rhombohedral LuMoO3 (R-3c), neutral Lu vacancy (VLu), Lu-rich by ML-r²SCAN => defect formation enthalpy ΔH_f 7.02 eV
triclinic Rb2W(SeO4)2 (P-1) by ML-r²SCAN => elastic shear modulus 13.4 GPa
monoclinic Ba2CaV2Si4O14 (C2) by ML-r²SCAN+U => electron effective mass m* 20.8 m_e
Mo3Ge contact on GaAs(001) by ML-r²SCAN => interfacial energy σ 1.41 J m-2
Yb3Si5(10-10) on hexagonal YSi2(10-10) by ML-r²SCAN+rVV10 (remark: this method failed a lab check) => W_sep 1.93 J m-2
NaTi2SbO6 (R3) by ML-HSE => predicted band gap E_g 3.27 eV
Fe2CoNi (Fm-3m), (111) surface by ML-r²SCAN => workfunction 4.19 eV
Hf5Si3 contact on Si(001), with segregated Pt by ML-r²SCAN => interfacial energy σ 0.54 J m-2
LaWO4F (P21/c) by ML-HSE => high-frequency dielectric constant 3.24
non-crystalline gallium-germanium-antimony-sulfur (17 at.% Ga, 29 at.% Ge, 9 at.% Sb and 45 at.% S) by an ML model of a learned potential => mass density ρ_m 3.93 g cm⁻³
interface of In0.25Ga0.75N with In0.1875Al0.8125N, coherently strained to (0001)-oriented GaN by ML-HSE06 with spin–orbit coupling (remark: this method failed a lab check) => E_v(first layer) - E_v(second layer) 0.56 eV
Sn(100)/single-layer GaSe junction by ML-r²SCAN+rVV10 with HSE06 band edges (remark: this method failed a lab check) => barrier height Φ_Bn 0.86 eV
orthorhombic NiZrSe5 (Pmn21) by ML-r²SCAN+rVV10 => elastic shear modulus 20.1 GPa
rhombohedral Co2Ge3Te3 (R-3) by ML-r²SCAN+rVV10 => hole mass 0.250 m_e
interface of In0.1875Al0.125Ga0.6875As with In0.125Al0.875As, coherently strained to (110)-oriented In0.625Ga0.375P by ML-HSE06 with spin–orbit coupling (remark: this method failed a lab check) => E_v(first layer) - E_v(second layer) 0.42 eV
(1 3 1)-oriented orthorhombic YCoZn2 surface (Cmcm) by ML-r²SCAN => workfunction 3.75 eV